Task: estimate the ML-r²SCAN+U result for Sr3Mn2V4O14F2 in R-3m (at 300 K).
Answer: LTC along the c-axis 1.39 W m-1 K-1

Q: What does ML-r²SCAN+SOC give for ZnAg2Ta2O7 in Immm?
A: The VB spin splitting is 0.00 meV.

Q: What does ML-r²SCAN+rVV10 give for HgMgTeS in R3m (at 300 K)?
A: The LTC along the c-axis is 0.97 W m-1 K-1.

Q: What does ML-DFT-r2SCAN give for strontium hydroxide bromide (Sr(OH)Br) in Pnma, no. 62?
A: The effective LO phonon energy ħω_LO is 30.6 meV.

Q: What does ML-DFT-r2SCAN give for SrPtTeO6 in P312?
A: The AU is 0.91.

Task: estimate the ML-r²SCAN+rVV10 shifted to the HSE06 gap result for CaHfSe3 in C2/c, no. 15.
Answer: coefficient of direct absorption for 589 nm light 0.9 per μm

Task: estimate the ML-DFT-r2SCAN result for Ta2Cr3Zn4 in P2_1/c, no. 14.
Answer: mean atomic volume 14.5 Å3/atom

Q: What does ML-DFT-r2SCAN give for BaZnCo4Ru3Au in P-3m1, no. 164?
A: The sound velocity vT (shear mode) is 2.14 km s⁻¹.

Task: estimate the ML-r²SCAN+rVV10 result for Cs2Li6Na3B24F8 in P4/mmm, no. 123.
Answer: E_coh per atom 5.36 eV/atom

Q: What does ML-DFT-r2SCAN give for the (11-1) surface plane of NdIr2B2 in C2/c, no. 15?
A: The half the trace of the surface stress tensor (tensile positive) is 1.76 N/m.

Task: estimate the ML-DFT-r2SCAN result for SrRh2As2 in I4/mmm, no. 139.
Answer: reflectance dip wavelength 532 nm

Task: estimate the ML-r²SCAN+rVV10 shifted to the HSE06 gap result for SrTc2O8 in Amm2.
Answer: n (E ∥ c, λ = 589 nm) 2.06

Task: estimate the ML-r²SCAN+U result for LiMnI3 in R-3, no. 148.
Answer: estimated direct gap Eg^dir 3.39 eV

Q: What does ML-DFT-r2SCAN give for ScGaAl2O6 in Pna2_1, no. 33?
A: The C13 is 131 GPa.

Q: What does ML-r²SCAN+rVV10 give for SrSn (010) [Cmcm]/Al2O3 (01-12) [R-3c]?
A: The interface dipole (ID) is -0.76 eV.

Task: estimate the ML-r²SCAN+rVV10 result for K2TlInS3 in Cm, no. 8.
Answer: mean atomic volume 29.0 Å3/atom

Q: What does ML-DFT-r2SCAN give for Ca6MgZn in I4/mmm?
A: The AU is 1.00.

Task: estimate the ML-DFT-HSE06 result for CdGe2SnO6 in R3.
Answer: estimated direct gap Eg^dir 3.37 eV

Q: What does ML-DFT-r2SCAN give for Sr2Co4SnSi3 in P-4m2, no. 115?
A: The density of states at the Fermi level is 0.528 per eV per atom.

Task: estimate the ML-DFT-r2SCAN result for Si7S4 in I-42m, no. 121.
Answer: frequency of the highest polar LO mode 556 cm⁻¹

Task: estimate the ML-r²SCAN shifted to the HSE06 gap result for FrNF4 in P2_1, no. 4.
Answer: lowest photon energy with direct absorption coefficient α_dir ≥ 10 μm⁻¹ 6.28 eV

Q: What does ML-DFT-r2SCAN give for HfPtGa2 in Cmcm, no. 63?
A: The lowest volume plasmon energy Ep is 16.8 eV.

Task: estimate the ML-r²SCAN+rVV10 result for CaOsBr6 in P2_1, no. 4.
Answer: electron effective mass mn* (density of states) 8.8 mₑ

Q: What does ML-DFT-r2SCAN give for TaMoPt6Rh2 in C2/c, no. 15?
A: The spin polarization at EF is 7 %.

Q: What does ML-DFT-r2SCAN give for Sr3Pt4In2 in C2/m (remark: probably metallic, and in good metals electrons carry most of the heat)?
A: The theoretical minimum κL is 0.430 W m-1 K-1.

Task: estimate the ML-r²SCAN shifted to the HSE06 gap result for Rb2NbO3F in I4mm, no. 107.
Answer: coefficient of direct absorption for 589 nm light 0.0 per μm

Q: What does ML-DFT-r2SCAN give for Ti3PdPt2 in Cmmm, no. 65?
A: The CIELAB lightness L* is 79.9.

Q: What does ML-r²SCAN+SOC give for NiMg(PO4)F in P6_3/m, no. 176?
A: The band gap Eg including spin-orbit coupling (r2SCAN) is 3.36 eV.

Task: estimate the ML-DFT-r2SCAN result for NaTi2TaN4 in R-3m, no. 166.
Answer: mean atomic volume 10.6 Å3/atom

Q: What does ML-r²SCAN+rVV10 give for Na(110) on CaMoO4(001) (scheelite structure)?
A: The vertical distance across the interface is 1.74 Å.

Task: estimate the ML-DFT-r2SCAN result for Sr2BiSbO6 in P21/c.
Answer: Debye temperature TD 409 K

Q: What does ML-r²SCAN+rVV10 give for lithium oxychloride (Li3OCl) in Pm-3m, no. 221?
A: The ρ is 2.20 g/cm³.